Values estimated by a neural network (not simulated directly):

junction between Al₀.₅In₀.₅As and In₀.₈₇₅Al₀.₁₂₅As₀.₀₆₂₅P₀.₉₃₇₅, pseudomorphic on InP(001) by ML-HSE06 with spin–orbit coupling (remark: this method failed a lab check) → valence band offset Ev(In₀.₅Al₀.₅As) − Ev(In₀.₈₇₅Al₀.₁₂₅As₀.₀₆₂₅P₀.₉₃₇₅) 0.2 eV
C₂N₃ [No. 8] by ML-DFT (r2SCAN) → average linear thermal expansion coefficient at 300 K 24 10⁻⁶/K
tantalum nitride [No. 225], nitrogen diffusion via vacancies, path: the easiest by ML-r2SCAN on a learned potential's paths → diffusion barrier 2.2 eV
CuSb₂PdF₁₀ [No. 9] by ML-DFT (r2SCAN) → average lattice thermal conductivity κL at 300 K without isotope scattering (Boltzmann transport equation, r2SCAN) 0.7 W m-1 K-1
TlSmTe2 [R-3m] by ML-r2SCAN and r2SCAN+rVV10 → total (electronic + ionic) dielectric constant 20
NaHf₂S₃ [No. 166] by ML-DFT (r2SCAN) → predicted energy band gap 0.0 eV
amorphous Sb20As27Se46Te7 by ML-DFT (r2SCAN) (remark: a learned potential made the glass) → dielectric constant κ (static) 20
SrZnPdO₃ [No. 12] by ML-DFT (r2SCAN) → electron effective mass 0.6 m_e
a-Sn$_{0.38}$Hf$_{0.34}$Ba$_{0.18}$Y$_{0.1}$O$_x$ by ML-r2SCAN+rVV10 (remark: a learned potential made the glass) → formation energy -2.9 eV per atom
SrPd₂In₃ [No. 12], neutral indium vacancy defect (Vac_In), In-rich chemical potentials by ML-DFT (r2SCAN) → energy of formation 1.4 eV
ScSnAuGa [No. 216] by ML-DFT (r2SCAN) → plasma frequency ωp 6.0 eV
HfZrCo2 [Fm-3m] by ML-r2SCAN, quasi-harmonic to first order → r²SCAN orientation-averaged coefficient of linear thermal expansion at 300 K 7 10⁻⁶/K
melt-quenched amorphous aluminum lanthanum hafnium oxynitride (La/(Al+La+Hf) = 0.26, Hf/(Al+La+Hf) = 0.15, N/(N+O) = 0.2) by ML-r2SCAN+rVV10 (remark: a learned potential made the glass) → mass density (ρ) 5.2 g/cm³
interface between Ni₂In₃ and 4H-SiC(000-1) by ML-r2SCAN with HSE06 band edges (remark: this method failed a lab check) → Schottky barrier height for electrons 1.5 eV
Rb₃TlRe₂N₆ [No. 36] by ML-DD-r2SCANH with spin-orbit coupling → predicted energy band gap 3.3 eV
Ti₂Ta₄C₅(20-1) surface [No. 12] by ML-DFT (r2SCAN) → electron work function 3.8 eV